{"formula": "Tl2SiTe3", "sg": "Pnma", "xc": "ML-r2SCAN+rVV10", "electron effective mass me* along the c direction [m_e]": 0.46}
{"formula": "Mg2CuRu8", "sg": "P4/mmm", "xc": "ML-DFT-r2SCAN", "reflectivity (650 nm) [%]": 71.3}
{"formula": "P6/mmm NbAu2(10-11) on Pnma SrCaSn(001)", "xc": "ML-r2SCAN+rVV10", "interface dipole potential [eV]": 2.23}
{"formula": "Sr2Ni4AlSi3", "sg": "P-4m2", "xc": "ML-DFT-r2SCAN", "transverse speed of sound [km s⁻¹]": 3.02}
{"formula": "Sr2YHfAs4", "sg": "P2/m", "xc": "ML-r2SCAN+rVV10", "reflectivity (550 nm) [%]": 35.7}
{"formula": "In0.6875Ga0.3125As/Al0.625Ga0.375As0.75Sb0.25 on InP(001)", "xc": "ML-HSE06 + spin-orbit coupling", "predicted band gap of In0.6875Ga0.3125As [eV]": 0.474}
{"formula": "Cs2F2TiTe4", "sg": "C222", "xc": "ML-r2SCAN+rVV10", "hole DOS effective mass [m_e]": 1.36}
{"formula": "Ni2IrMg2", "sg": "P2/m", "xc": "ML-DFT-r2SCAN", "electronic density of states at the Fermi level N(EF) [per eV per atom]": 0.601}
{"formula": "H3La3O6", "sg": "Pnma", "xc": "ML-r2SCAN+rVV10 shifted to the HSE06 gap", "nc(589 nm)": 1.89}
{"formula": "YNi4In6", "sg": "I-42m", "xc": "ML-DFT-r2SCAN", "ratio of bulk to shear moduli (K/G)": 1.76}
{"formula": "B-C-N glass (45 at.% C and 3 at.% N, balance B, 2.428 g/cc)", "xc": "ML-r2SCAN with HSE06's shift", "remark": "a learned potential made the glass; this method failed a lab check", "index of refraction at 633 nm": 3.07}
{"formula": "Mg6As3P", "sg": "Ia-3", "xc": "ML-DD-r2SCANH with spin-orbit coupling", "smallest vertical gap relative to the band gap Eg, both from DD-r2SCANH [eV]": 0.000}
{"formula": "TiNbAl2Fe3Co", "sg": "P-3", "xc": "ML-DFT-r2SCAN", "ΔHf (incl. SOC) [eV/atom]": -0.22}
{"formula": "La5BiS4", "sg": "I4/mmm", "xc": "ML-r2SCAN+rVV10", "total DOS at the Fermi energy calculated with SOC [per eV per atom]": 0.518}
{"formula": "Ac2MgIn2Hg4S11", "sg": "C2", "xc": "ML-r2SCAN+rVV10 shifted to the HSE06 gap", "direct optical absorption coefficient α at λ = 589 nm [per μm]": 0.0}
{"formula": "Fe2Zr2O5S2", "sg": "I4/mmm", "xc": "ML-r2SCAN shifted to the HSE06 gap", "direct optical absorption coefficient α at λ = 589 nm [per μm]": 0.4}